Surrogate-model predictions (not simulated directly)

Within ML-DFT (r2SCAN), monoclinic Cs2BaTiS5 (P21) is found to have a modulus of rigidity of 10 GPa.

Within ML-DFT (r2SCAN), NdOF (P4/nmm) is found to have an effective hole mass of 2.0 mₑ.

tetragonal Nb2CrMn (P4/mmm) was studied in ML-DFT (r2SCAN), where its unscreened plasma frequency equals 5.6 eV.

Within ML-HSE06 + SOC, the Ga0.0625In0.9375As–Ga0.0625Al0.9375As heterointerface, pseudomorphic on Ge(001) (remark: this method failed a lab check) is found to have a CBM of Al0.9375Ga0.0625As relative to In0.9375Ga0.0625As of 0.8 eV.

orthorhombic KCa3TlF8 (P212121) was studied in ML-DFT (r2SCAN), where its m_e* equals 2.1 mₑ.

Li10Bi8PbO28 (P-1) was studied in ML-DFT (r2SCAN), where its m_e* equals 0.5 mₑ.

largely disordered MgRu in contact with ZrO2 was studied in ML-DFT (r2SCAN) (remark: a learned potential made the glass; this method failed a lab check), where its EWF equals 3.7 eV.

The (10-1) surface of Ti2Mn2C3 (C2/m) was studied in ML-DFT (r2SCAN), where its work function φ equals 4.1 eV.

triclinic C34H28S2 (P-1) was studied in ML-r2SCAN+rVV10, where its m_e* equals 5 mₑ.

amorphous As25Ga40Se35 was studied in ML-DFT (r2SCAN) (remark: a learned potential made the glass), where its DC dielectric constant equals 14.

Within ML-hybrid DFT (HSE06), a substitutional hafnium impurity at the manganese site in triclinic GeLi4MnSe5 (P-1) (remark: further charges may be stable) is found to have a (0/-) thermodynamic transition level above the valence band edge of 2.3 eV.

Within an ML model of the study of adsorption in HSE06+D4 (starting from r2SCAN's structures), the (0001) surface of Ti3Te8 (R-3) is found to have a ΔE_ads(NH3) at the HSE06-D4 level of -0.7 eV.

The (131) facet of orthorhombic Sc9Ti3Ga2Si12Pt6 (Cmcm) was studied in ML-DFT (r2SCAN), where its work function φ equals 4.1 eV.

Within ML-DFT (r2SCAN), DyIr2Si2 (I4/mmm) is found to have an intrinsic resistivity at 300 K of 18 micro-ohm cm.

Cs2BeTaO4F (Cmcm) was studied in ML-DFT (r2SCAN), where its estimated bandgap equals 4.7 eV.

Within ML-DFT (r2SCAN), monoclinic NaLaP4O12 (P21/c) (remark: without LO-TO splitting) is found to have a highest phonon wavenumber at q = 0 (without LO–TO splitting) of 1324 cm-1.